Within ML-r²SCAN, the (107) surface of Pd5Au2Ga in I4/mmm is found to have a work function of 5.02 eV.

A N_Se center in rhombohedral In4HgAs4Se in R3m was studied in ML-HSE06 (remark: further charges may be stable), where its acceptor level (0/-) above Ev equals 0.03 eV.

Within ML-r²SCAN, a (01-12) slab of trigonal IrGa2KSe6S in P-3m1 is found to have a surface energy per unit area of 0.33 J/m^2.

Within ML-r²SCAN, amorphous SiO2/HfO2 with an oxide layer of 50% Ce and 50% Tc (remark: a learned potential made the glass; this method failed a lab check; the HfO2 is largely crystalline) is found to have a threshold-voltage change (ΔVTH) of -0.403 V.